Machine-learning estimates for materials that may not exist (not calculations)

Ba2OCl2 in P42/mcm was studied in ML-r2SCAN shifted to the HSE06 gap, where its direct absorption coefficient at 589 nm equals 0.0 per μm.

Within ML-r²SCAN, Ba3NbMn4O12 in Pm is found to have a maximum atomic magnetic moment μ_max of 3.33 μ_B.

Within ML-r²SCAN, NiGe2RuAu3 in Pmmn is found to have an elastic modulus (E) of 95 GPa.

AgMgCd2Te4 in P63/mmc was studied in ML-r2SCAN+rVV10, where its figure of merit ρ_0λ equals 40.3 ×10⁻¹⁶ Ω m².

Ca3Co4Si in R3c was studied in ML-r²SCAN, where its Pugh's ductility index (B/G) equals 2.14.

Tm on Nb's site in Nb2MoO8 in P1 (in the growth that favours it most) was studied in ML-r2SCAN with HSE06 band edges (remark: further charges may be stable), where its energy of formation for net charge +2 with the electron chemical potential at the VBM equals 1.34 eV.

a-In9Ge36Si55 (at.%) was studied in ML-r2SCAN+rVV10 (remark: a learned potential made the glass), where its CN_avg equals 5.0.

LiGeSbTe3 in P1 was studied in ML-r2SCAN+rVV10 and r2SCAN, where its maximum longitudinal piezoelectric modulus e equals 1.96 C/m2.

Within ML-r2SCAN with spin–orbit coupling, Cs4Ga6Ge3Te5 in I-42d is found to have a SOC-induced spin-splitting parameter α (conduction band) of 0.1454 eV Å.

CrTeBr in P21/m was studied in ML-r2SCAN+rVV10, where its mass density equals 5.38 g/cm^3.

Within ML-r2SCAN+rVV10, Y3AsNS in P21/m is found to have a lowest volume plasmon energy E_p of 14.1 eV.

InTiSbO6 in P-31c was studied in ML-r²SCAN, where its vibrational Helmholtz energy A_vib at 100 K equals 70.6 meV atom⁻¹.